Sr2HgZnO6 (I4/mmm) was studied in ML-r²SCAN+U, where its heat of formation equals -1.58 eV/atom.
Within ML-r²SCAN+rVV10 with HSE06 band edges, Cmc21 Si2N2O(100) on Fd-3m Ge(111) is found to have a ΔE$_v$ (Si$_2$N$_2$O relative to Ge) of -2.76 eV.
Within ML-r²SCAN+rVV10 with HSE06 band edges, the Ir (111)/KTaO$_3$ (110) interface is found to have a Φ$_{Bn}$ of 0.14 eV.
K2Ce2Se3S (P3m1) was studied in ML-r²SCAN+rVV10, where its electron band mass equals 11.1 m0.
Within ML-r²SCAN with HSE06 band edges, Sc5Si3 on β-Ga2O3(100) (remark: this method failed a lab check) is found to have a Φ$_{Bn}$ of 0.03 eV.
Within ML-r²SCAN+rVV10, the (10-10) surface of YPdPtIn (P63mc) is found to have an electron work function of 3.86 eV.
Within ML-r²SCAN+rVV10, Lu$_3$Ti$_3$Ge$_8$ (P31m, no. 157) is found to have an estimated energy band gap of 0.00 eV.
Within ML-r²SCAN+rVV10, CdAl$_2$SiN$_4$ (Pmn2$_1$, no. 31) (temperature: 300) is found to have a direction-averaged phonon thermal conductivity of the isotopically pure crystal at room temperature from the Boltzmann transport equation with r2SCAN of 48 W/mK.
PmHg$_2$Te (P$\bar{1}$, no. 2) was studied in ML-PBEsol with spin–orbit coupling, where its intrinsic resistivity at 300 K equals 69 μΩ-cm.
the Pb (111)/Li$_2$O (110) interface was studied in ML-r²SCAN+rVV10 (remark: this method failed a lab check), where its W$_{sep}$ equals 0.53 J/m^2.
melt-quenched amorphous As$_{0.11}$Se$_{0.84}$S$_{0.05}$ was studied in ML-HSE (remark: a learned potential made the glass), where its estimated E$_{gap}$ (excl. tail states) equals 2.20 eV.
The (10-10) surface of Ni2CrOsO6 (R-3) (from the bulk band edges) was studied in ML-HSE, where its ionization potential equals 5.94 eV.
Within ML-r²SCAN, quasi-harmonic to first order, Ba$_6$Zr$_{23}$Nb$_2$ZnGe (Fm$\bar{3}$m, no. 225) is found to have a mean linear thermal expansion coefficient at room temperature from r2SCAN of 9.2 ppm/°C.
KOsCl$_6$ (R$\bar{3}$, no. 148) was studied in ML-r²SCAN+rVV10, where its electron band mass equals 5.8 m0.
a-Ti$_{0.64}$Co$_{0.11}$P$_{0.25}$ was studied in ML-r²SCAN (remark: a learned potential made the glass; the modulus is about 15% above a fully relaxed glass's), where its Young's modulus (Y) equals 151 GPa.
monolayer SnSe on Pt3Sn(111) was studied in ML-r²SCAN+rVV10, where its unrelaxed work of separation W$_{sep}$ equals 1.59 J/m^2.
A Zr dopant on an In site in ordered In$_{0.5}$Al$_{0.5}$N (Pna2$_1$, no. 33) was studied in ML-r²SCAN with HSE06 band edges (remark: further charges may be stable), where its (+1/0) defect level above the top of the valence band equals 2.73 eV.
Within ML-r²SCAN, the (001) CoAlGe surface (P2$_1$/m, no. 11) is found to have an E$_{surf}$ of 1.04 J/m^2.
Li4MnGa2S7 (Cc) was studied in ML-r²SCAN, where its effective mass (holes) equals 2.46 m0.
the ScZn$_{12}$/AlGaSb$_2$ (001) metal-semiconductor junction was studied in ML-r²SCAN with HSE06 band edges (remark: this method failed a lab check), where its Φ$_{Bn}$ equals 0.38 eV.
Ba$_5$RuN$_5$ (C2/m, no. 12) was studied in ML-r²SCAN+rVV10 (remark: without LO-TO splitting), where its highest optical phonon frequency at Γ equals 838 cm^-1.
Within ML-HSE, the (100) Sr$_5$Nb$_2$O$_{10}$ surface (Cmc2$_1$, no. 36) (from the bulk band edges) is found to have an ionization potential of 4.58 eV.
Within ML-r²SCAN, KPrCr$_2$P$_2$Se$_7$S$_3$ (P3, no. 143) (remark: 4f levels left out) is found to have an estimated energy band gap of 1.30 eV.
Within ML-r²SCAN+rVV10, melt-quenched amorphous aluminum lutetium silicon oxynitride (Lu/(Al+Lu+Si) = 0.17, Si/(Al+Lu+Si) = 0.17, N/(N+O) = 0.5) (remark: a learned potential made the glass) is found to have a Young's modulus (Y) of 172 GPa.